Surrogate-model predictions

ML-estimated HSE06 predicts that interstitial K next to interstitial Mn in Si2N2O (space group Cmc21) (remark: shallow levels aren't counted) has a -1/-2 level below the conduction band minimum of 0.19 eV. ML-HSE06 gives the 1NN complex of a single H interstitial with Zn substituting for La in hexagonal La2O3 (space group P-3m1) (remark: shallow levels aren't counted) a thermodynamic charge transition level (0/-2) from the valence band of 3.59 eV. estimated HSE06 predicts that Se on P's site next to Ti on In's site in zinc-blende InP (remark: shallow levels aren't counted) has a thermodynamic +2/+1 level above the valence band of 0.47 eV. ML-HSE06 predicts that the nearest-neighbour pair of a single Lu atom replacing Zr and Re substituting for Zr in HfZrO4 (space group Pc) (an ordered alloy) has a fixed-charge binding energy (q = -1) of 0.06 eV. ML-predicted HSE06 predicts that the Co_i-Ni_i pair in α-Al2O3 (remark: shallow levels aren't counted) has a 0/-1 transition level relative to the CBM (downward) of 1.15 eV. surrogate HSE06 predicts that Te at a Si site paired with a Mn interstitial in silicon (remark: shallow levels aren't counted) has a +2/+1 level below the conduction band minimum of 0.84 eV. ML-predicted HSE06 predicts that a Zn_Zr substitution beside Nb in place of one Zr atom in monoclinic ZrO2 has a binding energy (positive if they attract) (Nb_Zr(+1) + Zn_Zr(-1) → Nb_Zr–Zn_Zr(0)) of 0.44 eV. ML-HSE06 predicts that a N_i interstitial beside an extra, interstitial Hf atom in monoclinic HfO2 (space group P21/c) has an energy lowering upon pairing, Hf_i(+4) + N_i(+1) → Hf_i–N_i(+5) of -0.47 eV. ML-predicted HSE06 predicts that Si on Al's site next to Ta on Al's site in wurtzite AlN (space group P63mc) has a neutral binding energy of 1.04 eV. surrogate HSE06 gives substitutional Mn on the Ga site adjacent to Zn at a site normally held by Ga in wurtzite GaN (remark: shallow levels aren't counted) a 0/-1 thermodynamic level (from VBM) of 1.33 eV. ML-r2SCAN gives Co atom at an interstitial site in the +1 charge state in AlAs (space group F-43m) (zinc-blende) a migration barrier of 0.63 eV. ML-HSE06 predicts that Ag on Cu's site next to interstitial Cr in cuprite (Cu2O) (remark: shallow levels aren't counted) has a ε(+1/0) referenced to the valence band edge of 1.58 eV.